Task: estimate the ML-HSE06 result for trigonal Ba2Sr2Ca4MgSb6 (P-3m1).
Answer: optical index n 2.92